Q: What does ML-r2SCAN give for the (113) surface plane of BaO3Zr [Amm2, No. 38]?
A: The surface energy is 1.33 J/m².